Surrogate-model predictions

Crystal	Method	Remark	Work of separation W_sep [J/m^2]
hexagonal Pt2B (0001) on a hexagonal CdSe (0001)B substrate	ML-predicted r2SCAN+rVV10	this method failed a lab check: work of separation	1.36
cubic TiN (100) on a tetragonal BaCu2O2 (001) substrate	ML-predicted r2SCAN+rVV10	this method failed a lab check: work of separation	1.34